## Rb<sub>2</sub>TiO<sub>3</sub> in #63
ML-r2SCAN+rVV10 results
formation energy from the elements: -2.7 eV per atom

## amorphous SiO<sub>2</sub>/HfO<sub>2</sub> interface modified by an oxide layer of 75 at.% Ti and 25 at.% Ga on a cation basis
ML-r2SCAN results
remark: a learned potential made the glass; this method failed a lab check; the HfO2 is largely crystalline
V<sub>th</sub> shift: -0.01 V

## MgFeIr in #74, (101) slab
ML-r2SCAN results
surface energy per unit area: 1.8 J/m2

## erbium dihydride/zinc oxide (10$\bar{1}$0) stack
ML-r2SCAN results
specific interface energy γ<sub>i</sub>: -4.0 J/m2

## K<sub>2</sub>Sc<sub>2</sub>NpSe<sub>6</sub> in #12
ML-r2SCAN and r2SCAN+rVV10 results
ε(0): 12

## RhGe/AlSb (001) Schottky junction
ML-r2SCAN results
specific interface energy γ<sub>i</sub>: 0.4 J/m2

## RbNa<sub>2</sub>SbO<sub>4</sub> in #121, point defect Rb<sub>Na</sub>, in the growth that favours it most
ML-r2SCAN with HSE06 band edges results
remark: further charges may be stable
formation energy for E<sub>F</sub> in the middle of the band gap: 0.6 eV

## NaTlAg<sub>2</sub>Cl<sub>6</sub> in #146
ML-r2SCAN+rVV10 results
electron effective mass m*: 0.6 mₑ

## In<sub>17</sub>GaAl<sub>18</sub>P<sub>36</sub> in #6
ML-evGW0 results
predicted bandgap energy: 2.6 eV

## film of Pt<sub>3</sub>Si (110) on Rb<sub>2</sub>PtS<sub>2</sub> (011)
ML-r2SCAN+rVV10 results
remark: this method failed a lab check
work of separation (WoS): 0.9 J/m2

## PbHf<sub>0.25</sub>Ge<sub>0.75</sub>O<sub>3</sub>/PbGeO<sub>3</sub> heterostructure grown on LaAlO<sub>3</sub>(001)
an ML model of a dielectric-dependent hybrid with spin–orbit coupling results
remark: this method failed a lab check
VBO (PbHf<sub>0.25</sub>Ge<sub>0.75</sub>O<sub>3</sub> − PbGeO<sub>3</sub>): 0.0 eV

## Y<sub>3</sub>PrO<sub>6</sub> in #148, point defect Pr<sub>i</sub>
an ML model of the study of a defect (r2SCAN, against HSE06's band edges, with one trapped carrier's self-interaction removed) results
remark: further charges may be stable
E<sub>f</sub>(defect) at E<sub>F</sub> = (E<sub>V</sub> + E<sub>C</sub>)/2 for the most favorable chemical potentials: -0.1 eV

## Nd4Co2Se3Br10 in C2/m
ML-HSE06 results
high-frequency relative permittivity: 4.6

## NaNbO<sub>3</sub>/KTaO<sub>3</sub> heterostructure grown on GdScO<sub>3</sub>(001)
an ML model of a dielectric-dependent hybrid with spin–orbit coupling results
remark: this method failed a lab check
CBO (KTaO<sub>3</sub> − NaNbO<sub>3</sub>): 0.4 eV

## In0.5625Ga0.4375As0.1875P0.75Sb0.0625/AlP on GaAs(001)
ML-HSE06 with spin–orbit coupling results
remark: this method failed a lab check
CBO (AlP − In<sub>0.5625</sub>Ga<sub>0.4375</sub>As<sub>0.1875</sub>P<sub>0.75</sub>Sb<sub>0.0625</sub>): -0.3 eV

## Mg<sub>2</sub>SiO<sub>4</sub> in #62, point defect Nb<sub>Si</sub>
an ML model of the study of a defect (r2SCAN, against HSE06's band edges, with one trapped carrier's self-interaction removed) results
remark: further charges may be stable
E<sub>f</sub>(defect) at E<sub>F</sub> = (E<sub>V</sub> + E<sub>C</sub>)/2 for the most favorable chemical potentials: 1.1 eV

## Mg<sub>8</sub>Hg<sub>4</sub>Zn<sub>3</sub>BeS<sub>16</sub> in #2, (-112) slab, from the bulk band edges
ML-HSE06 results
E<sub>vac</sub> − E<sub>VBM</sub>: 6.8 eV

## AlRhZrO<sub>5</sub> in #164, neutral point defect V<sub>Al</sub>, Al-rich
ML-r2SCAN results
ΔE<sub>f</sub>: 8.7 eV

## Cs<sub>2</sub>Rb<sub>9</sub>NaW<sub>6</sub>O<sub>24</sub> in #6
ML-r2SCAN results
effective hole mass: 27 mₑ

## Y8IrAg2 in C2/m
ML-r2SCAN results
intraband plasma frequency: 1.8 eV

## C<sub>5</sub>H<sub>8</sub>N<sub>6</sub>O in #2, (010) slab
ML-r2SCAN results
surface energy per unit area: 0.1 J/m2

## Y<sub>2</sub>O<sub>2</sub>(SO<sub>4</sub>) in #15
ML-HSE06 results
high-frequency relative permittivity: 3.3

## Ti<sub>2</sub>Al<sub>2</sub>C<sub>3</sub>O in #164, (10-11) slab
ML-RPBE results
RPBE adsorption energy of CO: -1.1 eV

## MgSrNiWO<sub>6</sub> in #216, neutral point defect V<sub>O</sub>, O-rich
ML-r2SCAN+U results
ΔE<sub>f</sub>: 5.6 eV

## SrRh<sub>3</sub>La<sub>2</sub> in #4, (010) slab
ML-r2SCAN results
work function Φ: 2.6 eV

## Bi(0001) on Al2SiO5(001) (andalusite structure)
ML-r2SCAN+rVV10 with HSE06 band edges results
E<sub>c</sub> − E<sub>F</sub> at the interface: 3.5 eV

## MgSiTe3 in P21/c, #14
ML-r2SCAN results
isotropic average of the lattice thermal conductivity tensor at 300 K without isotopic disorder (phonon Boltzmann equation, r2SCAN meta-GGA): 1.1 W/(m·K)

## Sn<sub>20.9</sub>Si<sub>8.2</sub>In<sub>5.1</sub>O<sub>65.8</sub> glass
ML-r2SCAN results
remark: a learned potential made the glass
static dielectric constant: 12

## Li4AlRh3O8 in R-3m
ML-r2SCAN results
electron effective mass m*: 1.2 mₑ

## Al0.125Ga0.875Sb/In0.25Ga0.75Sb on InP0.75Sb0.25(001)
ML-HSE06 with spin–orbit coupling results
remark: this method failed a lab check
CBO (In<sub>0.25</sub>Ga<sub>0.75</sub>Sb − Al<sub>0.125</sub>Ga<sub>0.875</sub>Sb): -0.2 eV

## W<sub>2</sub>(AsO<sub>4</sub>)(As<sub>2</sub>O<sub>7</sub>) in #5, (100) slab
ML-r2SCAN+U results
E<sub>vac</sub> − E<sub>VBM</sub>: 7.0 eV

## Ag<sub>2</sub>Zr(SeO<sub>3</sub>)<sub>2</sub>F<sub>2</sub> in #64, point defect Cl<sub>O</sub>
ML-HSE06 results
remark: further charges may be stable
(0/-) thermodynamic transition level above the valence band edge: 2.2 eV